Estimates for ideal, clean interfaces

Compound & Method & Remark & Work of separation [J/m²] \\
\hline
I4/mcm Hf2Si(001) on R3m MoS2(0001) & ML-predicted r2SCAN+rVV10 & this method failed a lab check: work of separation & 2.06 \\